# Surrogate-model predictions for materials that may not exist

Te4 Ti1 in #124; ML-r²SCAN+rVV10; vibrational Helmholtz free energy at 100 K: 15.4 meV atom⁻¹
MgNi4H5 in I4/m; ML-DFT-PBEsol; maximum local moment m_max: 0.211 μB